## HfTiCr2Ge2 in I4mm
ML-r²SCAN results
AU: 1.0

## MnAl2S2O2 in Pn-3m
ML-r²SCAN results
AU: 0.7

## tetragonal Pd2AgNi in P4/mmm
ML-r²SCAN results
AU: 1.3

## tetragonal CaMn2GeSi in I4mm
ML-r²SCAN results
AU: 0.10